* CaMg2PPb2 (P-3m1): ML-r2SCAN+rVV10 atomisation energy per atom 3.06 eV/atom
* Ir₃La₂Zn (Cmmm): ML-r2SCAN atomisation energy per atom 5.72 eV/atom
* Hf₇Au (Fm-3m): ML-r2SCAN atomisation energy per atom 6.13 eV/atom
* Ca₃Sb₇Zn₄ (C2/m): ML-r2SCAN atomisation energy per atom 2.67 eV/atom
* Ba₃BiSb₂O₉ (P-3m1): ML-r2SCAN atomisation energy per atom 4.77 eV/atom
* AgCuInF₆ (C2/c): ML-r2SCAN atomisation energy per atom 3.65 eV/atom
* TaScCuZn (F-43m): ML-r2SCAN atomisation energy per atom 4.35 eV/atom
* SrY₂MgO (Ccce): ML-r2SCAN atomisation energy per atom 4.10 eV/atom